# Neural-network predictions

When amorphous SnGeZnAlO$_x$ (Sn:Ge:Zn:Al = 60:27:10:3) is calculated with ML-r2SCAN+rVV10 (remark: a learned potential made the glass), the density (d) is 5.85 g/cc.

When KSnV3O9 (space group P-6c2) is calculated with ML-r2SCAN+U and HSE06, the low-frequency dielectric constant is 9.5.

When Sb(0001) on YVO4(110) (zircon structure) is calculated with ML-r2SCAN+rVV10 with HSE06 band edges, the electron injection barrier is 0.42 eV.

We ran ML-HSE06 on SrCrAmO$_4$ (space group I4mm, no. 107) and found that its estimated electronic band gap is 2.36 eV.